compound, functional, remark, estimated E_Tauc [eV]
amorphous Ge30Sb16S21Te33, ML-r²SCAN with HSE06's shift, a learned potential made the glass; this method failed a lab check, 0.65
glassy Si0.65B0.23Ca0.12OxNy (N/(N+O) = 0.21), ML-r²SCAN with HSE06's shift, a learned potential made the glass; this method failed a lab check, 5.75
glassy Ag21In2P25S52, ML-r²SCAN with HSE06's shift, a learned potential made the glass; this method failed a lab check, 2.06
amorphous Y74W16Al10 oxide, ML-r²SCAN with HSE06's shift, a learned potential made the glass; this method failed a lab check, 4.39
amorphous Ge24In13Se63, ML-r²SCAN with HSE06's shift, a learned potential made the glass; this method failed a lab check, 1.48
glassy Hf0.5Ti0.21Ba0.16Y0.13O1.775, ML-r²SCAN with HSE06's shift, a learned potential made the glass; this method failed a lab check, 4.57
amorphous Mg66Ni34 oxynitride with 20% N, ML-r²SCAN with HSE06's shift, a learned potential made the glass; this method failed a lab check, 3.23
glassy Si0.83Y0.17OxNy (N/(N+O) = 0.06), ML-r²SCAN with HSE06's shift, a learned potential made the glass; this method failed a lab check, 6.09
amorphous Hf64Si24Ti7Zr5 oxide, ML-r²SCAN with HSE06's shift, a learned potential made the glass; this method failed a lab check, 4.56
glassy La0.42Zr0.34Y0.13Si0.11O1.725, ML-r²SCAN with HSE06's shift, a learned potential made the glass; this method failed a lab check, 5.35
melt-quenched amorphous Ba22In59Y19, ML-r²SCAN with HSE06's shift, a learned potential made the glass; this method failed a lab check, 1.71
glassy Hf0.93Sr0.07OxNy (N/(N+O) = 0.37), ML-r²SCAN with HSE06's shift, a learned potential made the glass; this method failed a lab check, 3.48
amorphous B44Si31Al25 oxide, ML-r²SCAN with HSE06's shift, a learned potential made the glass; this method failed a lab check, 7.24
amorphous Ta58Al19Si17Ti6 oxide, ML-r²SCAN with HSE06's shift, a learned potential made the glass; this method failed a lab check, 4.68
glassy Si0.56B0.44OxNy (N/(N+O) = 0.82), ML-r²SCAN with HSE06's shift, a learned potential made the glass; this method failed a lab check, 4.40
amorphous B46Al32Zr22 oxynitride with 35% N, ML-r²SCAN with HSE06's shift, a learned potential made the glass; this method failed a lab check, 4.02
glassy Si0.78Zn0.18Ti0.04O1.82, ML-r²SCAN with HSE06's shift, a learned potential made the glass; this method failed a lab check, 4.89
amorphous Al35Hf29Bi27Lu9 oxide, ML-r²SCAN with HSE06's shift, a learned potential made the glass; this method failed a lab check, 3.97
glassy Ge0.85Zn0.15O1.85, ML-r²SCAN with HSE06's shift, a learned potential made the glass; this method failed a lab check, 4.24
glassy Al0.38Ta0.36La0.26O1.86, ML-r²SCAN with HSE06's shift, a learned potential made the glass; this method failed a lab check, 5.11
glassy Sn0.81Zr0.19O2, ML-r²SCAN with HSE06's shift, a learned potential made the glass; this method failed a lab check, 2.84
glassy Ta0.62Lu0.38O2.12, ML-r²SCAN with HSE06's shift, a learned potential made the glass; this method failed a lab check, 4.84
glassy Ta0.63Zr0.22Hf0.15O2.315, ML-r²SCAN with HSE06's shift, a learned potential made the glass; this method failed a lab check, 4.75
glassy S14Se82Si4, ML-r²SCAN with HSE06's shift, a learned potential made the glass; this method failed a lab check, 1.55
glassy Si0.76La0.16Ti0.08O1.92, ML-r²SCAN with HSE06's shift, a learned potential made the glass; this method failed a lab check, 4.95
amorphous Al73Si14Mo13 oxide, ML-r²SCAN with HSE06's shift, a learned potential made the glass; this method failed a lab check, 4.13
glassy La0.38Nb0.33Hf0.29O1.975, ML-r²SCAN with HSE06's shift, a learned potential made the glass; this method failed a lab check, 4.62
glassy As8Ge36Se37Te19, ML-r²SCAN with HSE06's shift, a learned potential made the glass; this method failed a lab check, 0.88
amorphous Si55Ti31B14 oxide, ML-r²SCAN with HSE06's shift, a learned potential made the glass; this method failed a lab check, 4.77
glassy Sn0.64In0.2Al0.11Zn0.05O1.795, ML-r²SCAN with HSE06's shift, a learned potential made the glass; this method failed a lab check, 2.34
glassy Hf0.38Te0.3La0.25Ti0.07O1.875, ML-r²SCAN with HSE06's shift, a learned potential made the glass; this method failed a lab check, 3.96
glassy As21Se37Si24Te18, ML-r²SCAN with HSE06's shift, a learned potential made the glass; this method failed a lab check, 1.53